crystal & symmetry & method & shear modulus μ [GPa] \\
\hline
SnAl$_2$Nb$_4$Ca$_2$Sr$_9$F$_{27}$ & P$\bar{3}$m1, #164 & ML-DFT (r2SCAN) & 32 \\
Mn$_2$LiO$_3$ & P1, #1 & ML-r2SCAN+U & 63 \\
Y$_5$Sc$_5$Te$_5$Ru$_8$Se$_5$ & Pmm2, #25 & ML-r2SCAN+rVV10 & 58 \\
BiLuSe$_2$ & R$\bar{3}$m, #166 & ML-r2SCAN+rVV10 & 16 \\
rubidium zinc chloride (Rb$_2$ZnCl$_4$) & P2$_1$/m, #11 & ML-r2SCAN+rVV10 & 7 \\
Sc2SiAg4Mo3 & Pca21 & ML-DFT (r2SCAN) & 48 \\
As$_7$InS$_{16}$ & R$\bar{3}$, #148 & ML-DFT (r2SCAN) & 10 \\
Zn$_3$BaSn$_4$ & I4/mmm, #139 & ML-DFT (r2SCAN) & 20 \\